Estimates for ideal, clean interfaces

ML-predicted r²SCAN+rVV10 predicts that P63/mmc TlInS2(0001) on P63/mmc WSe2(0001) has a work of separation W_sep of 0.22 J/m2. ML-predicted r²SCAN+rVV10 predicts that a film of La(111) on VN(110) (remark: this method has passed no lab check, and failed one on pairs that react) has a work of separation W_sep of 3.21 J/m2. ML-predicted r²SCAN+rVV10 gives BaO₂(001) grown on CaZnF₄(001) a work of separation W_sep of 0.74 J/m2. ML-predicted r²SCAN+rVV10 predicts that Ni₂Ge(101) grown on LaCuO₂(011̄2) (remark: this method failed a lab check: work of separation) has a work of separation W_sep of 1.2 J/m2. ML-predicted r²SCAN+rVV10 predicts that RbH(110) grown on Ag₂GeO₃(001) has a work of separation W_sep of 1.33 J/m2. ML-predicted r²SCAN+rVV10 predicts that Fd-3m NdPt2(100) on Cmc21 Gd3GaO6(110) (remark: this method failed a lab check: work of separation) has a work of separation W_sep of 1.86 J/m2. ML-predicted r²SCAN+rVV10 predicts that Sc₅Ge₃(101̄0) grown on Hf₅Al₃N(101̄0) has a work of separation W_sep of 3.7 J/m2. ML-predicted r²SCAN+rVV10 gives ZrCoBi(100) grown on SrTiO₃(100) a work of separation W_sep of 1.88 J/m2. ML-predicted r²SCAN+rVV10 predicts that Ru(101̄1) grown on MnAl(201) has a work of separation W_sep of 4.43 J/m2. ML-predicted r²SCAN+rVV10 gives Ag(110) grown on PtSb(101̄0) a work of separation W_sep of 1.71 J/m2. ML-predicted r²SCAN+rVV10 predicts that LaSn₃(100) grown on Ba₂SnO₄(001) (remark: this method failed a lab check: work of separation) has a work of separation W_sep of 0.72 J/m2. ML-predicted r²SCAN+rVV10 gives Pt₃Ge(112) grown on Si(110) (remark: this method failed a lab check: work of separation) a work of separation W_sep of 3.51 J/m2. ML-predicted r²SCAN+rVV10 predicts that Ti₂Se(010) grown on Mo₃Si(111) has a work of separation W_sep of 3.86 J/m2. ML-predicted r²SCAN+rVV10 gives P6/mmm YbSi2(11-21) on Fd-3m LaPt2(111) a work of separation W_sep of 2.81 J/m2. ML-predicted r²SCAN+rVV10 gives PtSi(101) grown on BeO(101̄0) (remark: this method failed a lab check: work of separation) a work of separation W_sep of 0.86 J/m2. ML-predicted r²SCAN+rVV10 predicts that MgPdF₆(011̄2) grown on rhombohedral LaAlO₃(101̄4) has a work of separation W_sep of 1.65 J/m2. ML-predicted r²SCAN+rVV10 gives YbIn(111) grown on LaRh₂(111) a work of separation W_sep of 2.63 J/m2. ML-predicted r²SCAN+rVV10 gives LaGa₂(101̄1) grown on Mg(101̄0) a work of separation W_sep of 1.51 J/m2. ML-predicted r²SCAN+rVV10 predicts that P-43m Cu3NbSe4(100) on P-4m2 AlGaAs2(001) [zincblende (100)] has a work of separation W_sep of 0.95 J/m2. ML-predicted r²SCAN+rVV10 gives Pnma TiB(101) on Fm-3m HoS(100) a work of separation W_sep of 2.29 J/m2. ML-predicted r²SCAN+rVV10 predicts that TaO₂(100) grown on Sr₃V₂O₈(0001) (remark: this method failed a lab check: work of separation) has a work of separation W_sep of 0.72 J/m2. ML-predicted r²SCAN+rVV10 gives HfH₂(101) grown on BiGaO₃(010) (remark: this method failed a lab check: work of separation) a work of separation W_sep of 0.34 J/m2. ML-predicted r²SCAN+rVV10 predicts that C2/m CoGe(001) on Pm-3m KMgF3(100) (remark: this method failed a lab check: work of separation) has a work of separation W_sep of 0.91 J/m2. ML-predicted r²SCAN+rVV10 gives P4/mbm Ta3B2(110) on P63/mmc Ti2AlN(0001) a work of separation W_sep of 5.3 J/m2. ML-predicted r²SCAN+rVV10 gives SrHBr(001) grown on As₂Se₃(010) a work of separation W_sep of 0.25 J/m2. ML-predicted r²SCAN+rVV10 gives Fm-3m MgO(100) on R-3m KNdS2(10-14) a work of separation W_sep of 0.49 J/m2. ML-predicted r²SCAN+rVV10 predicts that Pm-3n Nb3Sn(110) on Fm-3m PrH2(110) has a work of separation W_sep of 2.45 J/m2. ML-predicted r²SCAN+rVV10 predicts that V₃Sb(110) grown on AlInP₂(112) [zincblende (110)] (remark: this method failed a lab check: work of separation) has a work of separation W_sep of 3.75 J/m2. ML-predicted r²SCAN+rVV10 gives BaNbO₃(110) grown on NdSe(100) a work of separation W_sep of 1.34 J/m2. ML-predicted r²SCAN+rVV10 predicts that Pd₇Se₄(010) grown on FePt(101) has a work of separation W_sep of 2.27 J/m2. ML-predicted r²SCAN+rVV10 gives ZnSnP₂(110) grown on Pb₂ZrTiO₆(100) [perovskite (110)] a work of separation W_sep of 1.11 J/m2. ML-predicted r²SCAN+rVV10 predicts that Fm-3m SnF3(100) on Pnma YCuS2(100) has a work of separation W_sep of 0.77 J/m2.